Estimates, from a fitted model

For each compound: ML-estimated thermal conductivity [W/m·K]; ML-estimated volume per atom [Å³]
K4Zn3CN4, 2.72 18.83
NiPdSn, 31.6 15.20
BrOY, 3.88 20.2
Ge$_2$Mn$_3$Te$_6$, 1.60 27.6
BrCrNdO$_5$Ta, 2.19 14.16
Rb$_3$SiTe$_3$, 0.64 40.3
LiSiTm, 2.81 19.15
ordered K$_{0.4}$Na$_{3.6}$Sr$_{0.2}$Ca$_{0.8}$Te$_3$, 1.13 31.8
MnNbSn, 5.6 17.68
Ho$_2$O$_7$Zr$_2$, 1.92 13.05
BRbS$_8$Te$_2$, 0.85 25.4
CuGeTe$_2$, 3.81 27.2
Ba$_5$FO$_{12}$P$_3$, 1.71 16.16
ZnSnP$_{1.33}$As$_{0.67}$, 3.53 23.4
Ba$_{0.69}$Cd$_{0.31}$Te, 0.83 37.1
Na3Ge2I4Br3, 0.404 33.7